{"formula": "a-(La2O3)0.41(Ta2O5)0.36(Al2O3)0.23", "xc": "ML-r2SCAN", "remark": "a learned potential made the glass", "zero-frequency dielectric constant": 19}
{"formula": "a-(Ta2O5)0.462(Al2O3)0.218(HfO2)0.319", "xc": "ML-r2SCAN", "remark": "a learned potential made the glass", "zero-frequency dielectric constant": 15}
{"formula": "a-Sb28C18H54 (at.%, 2.104 g/cc)", "xc": "ML-r2SCAN", "remark": "a learned potential made the glass", "zero-frequency dielectric constant": 15}
{"formula": "a-(ZrO2)0.795(Y2O3)0.205", "xc": "ML-r2SCAN", "remark": "a learned potential made the glass", "zero-frequency dielectric constant": 22}
{"formula": "amorphous Sb20Ge10Se47Te23", "xc": "ML-r2SCAN", "remark": "a learned potential made the glass", "zero-frequency dielectric constant": 21}
{"formula": "a-In25Si47S28 (at.%)", "xc": "ML-r2SCAN", "remark": "a learned potential made the glass", "zero-frequency dielectric constant": 18}
{"formula": "a-(Ta2O5)0.78(B2O3)0.14(Nb2O5)0.08", "xc": "ML-r2SCAN", "remark": "a learned potential made the glass", "zero-frequency dielectric constant": 17}
{"formula": "a-(SnO2)0.601(In2O3)0.217(Ga2O3)0.182", "xc": "ML-r2SCAN", "remark": "a learned potential made the glass", "zero-frequency dielectric constant": 15}
{"formula": "a-Zn12Sb37Se51 (at.%)", "xc": "ML-r2SCAN", "remark": "a learned potential made the glass", "zero-frequency dielectric constant": 26}
{"formula": "a-(In2O3)0.539(Ga2O3)0.2(ZnO)0.157(ZrO2)0.104", "xc": "ML-r2SCAN", "remark": "a learned potential made the glass", "zero-frequency dielectric constant": 16}
{"formula": "a-(Nb2O5)0.307(GeO2)0.614(TiO2)0.078", "xc": "ML-r2SCAN", "remark": "a learned potential made the glass", "zero-frequency dielectric constant": 12}
{"formula": "a-(SnO2)0.545(ZnO)0.385(Ga2O3)0.07", "xc": "ML-r2SCAN", "remark": "a learned potential made the glass", "zero-frequency dielectric constant": 14}